Learned estimates of DFT results for possibly hypothetical materials:

Formula & Space group & Functional & Remark & net magnetization [T] \\
\hline
MnGa$_6$Au$_5$ & Cmmm & ML-r2SCAN & - & 0.011 \\
TlCuCrTe$_2$Se & P2$_1$/m & ML-r²SCAN+rVV10 & - & 0.201 \\
BaSr2Co & P-3m1 & ML-r2SCAN & - & 0.007 \\
Cs$_2$AgNiCl$_6$ & P$\bar{3}$m1 & ML-r²SCAN+U+rVV10 & - & 0.052 \\
Na$_3$CeHo$_2$Te$_6$ & C2/m & ML-r²SCAN+rVV10 & 4f moments left out & 0.029 \\
RbNaPuCl$_6$ & P$\bar{3}$1c & ML-r²SCAN+U & - & 0.152 \\
CaMg$_6$Ni$_6$ & P6/mmm & ML-r2SCAN & - & 0.041 \\
Hf$_{15}$ZrVAs$_{13}$ & Amm2 & ML-r2SCAN & - & 0.007 \\
Ca$_6$Mg$_4$ZrCu$_3$Sb$_6$F$_{48}$ & Pmm2 & ML-r²SCAN+U & - & 0.012 \\
ZnGdO & P$\bar{3}$ & ML-r2SCAN & - & 0.000 \\
MgMn$_2$(PO$_4$)$_2$ & P2$_1$/c & ML-r²SCAN+U & - & 0.000 \\
Cs4LiPu3O12 & I4/m & ML-r²SCAN+U & - & 0.130 \\